Neural-network predictions for possibly hypothetical materials (not calculations).

triclinic NaYbSi2O6 (P-1), (1-10) face
functional: ML-DFT-r2SCAN
ionization potential: 6.00 eV

Zn3Sn3Ge3RuSe14 (P-1)
functional: ML-DFT-r2SCAN
predicted band gap E_g: 0.59 eV

(V,Ce)O_x-inserted amorphous SiO2/HfO2 (inserted cations: 50% V, 50% Ce)
functional: ML-DFT-r2SCAN
remark: a learned potential made the glass; this method failed a lab check; the HfO2 is largely crystalline
threshold voltage shift: -0.427 V

ordered inverse spinel dizinc titanate, nitrogen-for-oxygen substitution
functional: ML-r2SCAN with HSE06 band edges
remark: further charges may be stable
ε(+/0) − E_v: 1.19 eV

(Ag,Sr)O_x-inserted amorphous SiO2/HfO2 (inserted cations: 50% Ag, 50% Sr)
functional: ML-DFT-r2SCAN
remark: a learned potential made the glass; this method failed a lab check; the HfO2 is largely crystalline
threshold voltage shift: -1.169 V

a-Hf–Al–O–N (28 at.% Hf, 9.3 at.% Al, 48.3 at.% O and 14.4 at.% N)
functional: ML-DFT-r2SCAN
remark: a learned potential made the glass
DC dielectric constant: 19.1

F-43m InSb(110) on I4/mmm Bi2O2Se(112)
functional: ML-r2SCAN+rVV10
remark: this method failed a lab check
work of separation W_sep: 0.54 J/m^2

In0.6875Ga0.3125As0.1875Sb0.8125–Zn0.75Mg0.25S0.125Te0.875 heterointerface, coherently strained to (110)-oriented InAs
functional: ML-HSE06+SOC
remark: this method failed a lab check
conduction band lineup (second layer measured from the first layer): 0.75 eV

orthorhombic Cs2RbPO4 (Imm2), (100) face, from the bulk band edges
functional: ML-DFT-HSE06
ionization potential: 5.01 eV

Ag3Sn on top of AlGaN2(000-1)
functional: ML-r2SCAN with HSE06 band edges
remark: this method failed a lab check
electron injection barrier: 2.84 eV

Bi12GeO20(100) (I23) covered by NiSi2(111) (Fm-3m)
functional: ML-r2SCAN+rVV10 with HSE06 band edges
remark: this method failed a lab check
electron injection barrier: 0.63 eV

Ag alloyed with H (T = 900 K)
functional: ML-DFT-r2SCAN
grain boundary segregation free energy: 0.01 eV

amorphous Al50Sr40Sc10 oxide
functional: ML-DFT-r2SCAN
remark: a learned potential made the glass
ΔE_f: -3.22 eV atom⁻¹

tetragonal Li4Zn5Ga2SiAs8 (P-42m)
functional: ML-DFT-r2SCAN
shear modulus μ: 40.9 GPa

orthorhombic Bi2NiO6 (Pnnm)
functional: ML-r2SCAN+U
effective mass (holes): 5.2 m0

amorphous Ge23Si14S47Te16
functional: ML-r2SCAN with HSE06's shift
remark: a learned potential made the glass; this method failed a lab check
predicted optical gap E_opt from Tauc extrapolation: 1.27 eV

Ta3Al3SnW2O20 (P-1), (1-10) surface, from the bulk band edges
functional: ML-r2SCAN+rVV10
ionization potential: 8.13 eV

orthorhombic CaSmGa3O7 (Cmm2)
functional: ML-DFT-r2SCAN
remark: 4f levels left out
predicted band gap E_g: 3.89 eV

LiLuO2 (Pnma), (210) surface
functional: an ML model of the study of adsorption in HSE06 (starting from r2SCAN's structures)
H adsorption energy (HSE06): 0.88 eV

K3CaAc3B6H32 (P-1)
functional: ML-r2SCAN and HSE06
high-frequency dielectric constant: 2.83

monoclinic CaRhSi (P21/c), (010) face
functional: ML-r2SCAN+rVV10
electron work function: 3.53 eV

Ba2Ag10Hg3Ge5S20 (I-4)
functional: ML-DFT-r2SCAN
shear modulus μ: 15.0 GPa

crystalline NbZr on amorphous ZrO2
functional: ML-DFT-r2SCAN
remark: a learned potential made the glass
unrelaxed work of separation: 3.96 J/m^2

SrMgP3O2N5 (P21/c), C on N's site
functional: ML-DFT-HSE06
remark: further charges may be stable
ε(0/−) − E_v: 2.09 eV

tetragonal niobium oxide phosphate (NbO(PO4)) (P4/n), neutral oxygen vacancy defect, O-rich
functional: ML-DFT-r2SCAN
defect formation enthalpy ΔH_f: 4.73 eV

a-GeSbS (atomic ratio Ge:Sb:S = 19:27:54)
functional: ML-DFT-HSE06
remark: a learned potential made the glass
predicted band gap (tail states excluded): 2.15 eV

Ca2Mg3CdNiS7 (Pc), (10-2) surface, from the bulk band edges
functional: ML-DFT-r2SCAN
ionization potential: 5.19 eV

tetragonal CoIn2Se4 (I-4)
functional: ML-r2SCAN+rVV10
shear modulus μ: 18.7 GPa

rhombohedral Cu3Ga4PS6 (R3)
functional: ML-DFT-r2SCAN
bulk elastic modulus: 84 GPa

a-SnTeS (atomic ratio Sn:Te:S = 17:59:24)
functional: ML-r2SCAN with HSE06's shift
remark: a learned potential made the glass; this method failed a lab check
predicted optical gap E_opt from Tauc extrapolation: 0.46 eV

amorphous Ti45As42Te13
functional: ML-r2SCAN+rVV10
remark: a learned potential made the glass
energy of formation: -0.63 eV atom⁻¹

crystalline FeN on top of a-HfSiO4, with 4.5 O/nm² at the interface
functional: ML-DFT-r2SCAN
remark: a learned potential made the glass; this method failed a lab check
metal gate effective work function: 5.34 eV